# Surrogate-model predictions for materials that may not exist (not simulated directly)

[ML-r²SCAN] orthorhombic sodium rhodium hydride Na3RhH6 in Pnma: isochoric specific heat at 298 K = 0.764 J/(g K)
[ML-r²SCAN] monoclinic FrBa8Sr4Li2Bi9O36 in C2/c: isochoric specific heat at 298 K = 0.308 J/(g K)
[ML-r²SCAN] monoclinic La5Sc7In2Ge7Ru7 in C2: isochoric specific heat at 298 K = 0.271 J/(g K)
[ML-r2SCAN+rVV10] rhombohedral calcium indium phosphide CaIn2P2 in R-3m: isochoric specific heat at 298 K = 0.349 J/(g K)
[ML-r2SCAN+U] orthorhombic yttrium technetium vanadium oxide Y2TcVO8 in F222: isochoric specific heat at 298 K = 0.498 J/(g K)
[ML-r²SCAN] K2LiVO4 in P212121: isochoric specific heat at 298 K = 0.791 J/(g K)
[ML-r²SCAN] tetragonal BaMgPF in P4/nmm: isochoric specific heat at 298 K = 0.429 J/(g K)
[ML-r2SCAN+U] monoclinic tin molybdenum oxide SnMoO4 in C2: isochoric specific heat at 298 K = 0.409 J/(g K)
[ML-r²SCAN] orthorhombic holmium vanadium silicide HoVSi2 in Immm: isochoric specific heat at 298 K = 0.323 J/(g K)
[ML-r²SCAN] ScGa2AlO6 in C2/c: isochoric specific heat at 298 K = 0.578 J/(g K)
[ML-r2SCAN+rVV10] trigonal cesium gold selenide CsAu3Se2 in P-3m1: isochoric specific heat at 298 K = 0.165 J/(g K)
[ML-r²SCAN] monoclinic C6H10HgO2 in P2_1/c: isochoric specific heat at 298 K = 0.564 J/(g K)